Sb (0001) coating on TiO₂ (110) (brookite structure) by ML-r²SCAN+rVV10 with HSE06 band edges -> Schottky barrier to the conduction band 0.55 eV
Fm-3m KI(100) on Pm-3m LaAlO3(100) by ML-r²SCAN+rVV10 with HSE06 band edges -> ΔEv (film relative to the substrate) 0.83 eV
BaZn2O3 (space group Immm), K on Ba's site by ML-HSE (remark: further charges may be stable) -> charge-state transition level (0/+1) referenced to the VBM 0.01 eV
PdTe₂/single-layer MoSe₂ junction by ML-r²SCAN+rVV10 -> work per unit area to rigidly separate the interface 0.29 J m-2